Surrogate-model predictions

Formula, Symmetry, Case, Theory, Remark, Result
Si, -, manganese in an interstitial position paired with substitutional fluorine, estimated HSE06, shallow levels aren't counted, transition level ε(2+/+) measured from the VBM 0.08 eV
monoclinic ZrO2, "P2_1/c, #14", oxygen vacancy defect paired with phosphorus replacing oxygen, ML-predicted HSE06, shallow levels aren't counted, transition level ε(3+/+) measured from the VBM 2.17 eV
ferroelectric orthorhombic HfO2, -, zirconium replacing hafnium paired with tungsten replacing hafnium, ML-HSE06, shallow levels aren't counted, transition level ε(-/3-) measured from the VBM 5.11 eV
α-quartz SiO2, -, oxygen vacancy defect paired with silver replacing silicon, estimated HSE06, shallow levels aren't counted, transition level ε(+/-) measured from the VBM 2.46 eV
β-Ga2O3, -, "diffusion of interstitial arsenic, q = -1", ML-r2SCAN, -, migration barrier 0.5 eV
cubic Y2O3, -, zinc replacing yttrium paired with arsenic replacing yttrium, ML-estimated HSE06, shallow levels aren't counted, transition level ε(2+/+) measured down from the CBM 4.86 eV
ZnO, -, "vacancy-mediated rhenium diffusion on the zinc sublattice, q = +3", surrogate HSE06, -, migration barrier 2.19 eV
zinc-blende GaAs, F-43m, Al on Ga's site next to F on As's site, ML-estimated HSE06, -, complex binding energy (positive means attraction) for E_F at the CBM 0.61 eV
4H-SiC, "P6_3mc, #186", palladium replacing carbon paired with arsenic replacing silicon, surrogate HSE06, shallow levels aren't counted, transition level ε(0/-) measured from the VBM 2.3 eV
wurtzite AlN, P63mc, C on Al's site next to Ti on Al's site, ML-estimated HSE06, shallow levels aren't counted, transition level ε(3-/4-) measured from the VBM 5.35 eV
beta-Si3N4, "P6_3/m, #176", magnesium replacing silicon paired with indium replacing silicon, ML-predicted HSE06, -, complex binding energy (positive means attraction) for In_Si^{0} + Mg_Si^{0} ⇌ (In_Si–Mg_Si)^{0} 0.72 eV
diamond (C), -, copper in an interstitial position paired with substitutional magnesium, ML-predicted HSE06, -, complex binding energy (positive means attraction) for Mg_C^{2-} + Cu_i^{+} ⇌ (Mg_C–Cu_i)^{-} 3.99 eV
Ge, -, nickel in an interstitial position paired with substitutional zinc, surrogate HSE06, shallow levels aren't counted, transition level ε(0/-) measured from the VBM 0.04 eV
Al2O3, C2/m, "As migration by the interstitial mechanism, θ-phase, charge +5", estimated HSE06, -, migration barrier 2.43 eV
wurtzite BeO, "P6_3mc, #186", iron in an interstitial position paired with carbon replacing oxygen, ML-HSE06, -, complex binding energy (positive means attraction) for E_F at midgap 3.89 eV
HfZrO4, Pc, "Fe on Zr's site next to La on Hf's site, an ordered alloy", estimated HSE06, shallow levels aren't counted, transition level ε(3-/4-) measured from the VBM 5.37 eV
GaN, -, yttrium replacing gallium paired with magnesium replacing gallium, ML-estimated HSE06, -, complex binding energy (positive means attraction) for Mg_Ga^{0} + Y_Ga^{0} ⇌ (Mg_Ga–Y_Ga)^{0} 0.08 eV
SnO, P4/nmm, "As migration by the interstitial mechanism, tetragonal, charge +3", ML-predicted HSE06, -, migration barrier 1 eV
InGaZnO4, "P2/m, #10", "silicon replacing zinc paired with niobium replacing indium, an ordered alloy", ML-predicted HSE06, -, complex binding energy (positive means attraction) for E_F at midgap -0.93 eV
ZnSe, -, "diffusion of interstitial platinum, q = +2", surrogate r2SCAN, -, migration barrier 0.83 eV
rutile TiO2, "P4_2/mnm, #136", hydrogen in an interstitial position paired with silicon replacing titanium, estimated HSE06, -, complex binding energy (positive means attraction) for Si_Ti^{0} + H_i^{+} ⇌ (Si_Ti–H_i)^{+} 0.17 eV
bixbyite In2O3, -, manganese in an interstitial position paired with fluorine in an interstitial position, ML-estimated HSE06, -, complex binding energy (positive means attraction) for E_F at midgap 1.29 eV
2H-WS2, "P6_3/mmc, #194", scandium replacing tungsten paired with gallium replacing tungsten, ML-predicted HSE06, shallow levels aren't counted, transition level ε(2-/3-) measured down from the CBM 0.34 eV
rhombohedral LaAlO3, "R-3c, #167", oxygen vacancy defect paired with yttrium replacing aluminum, surrogate HSE06, -, complex binding energy (positive means attraction) for E_F at midgap 0.46 eV